Rough figures, taken from calculations and perturbed at random

{"formula": "monoclinic HfO2", "case": "La_Hf-N_O complex", "xc": "approximate HSE06", "remark": "La_Hf–N_O(+1) has rearranged away from the named sites; the host may rearrange around La_Hf–N_O(+1); La_Hf–N_O(0) has rearranged away from the named sites; the host may rearrange around La_Hf–N_O(0)", "location of ε(+1/0) above the valence band edge [eV]": 2.4}
{"formula": "3C-SiC", "sg": "F-43m", "case": "V_C vacancy next to a Si vacancy", "xc": "approximate HSE06", "(+1/0) level measured from the valence band maximum [eV]": 1.08}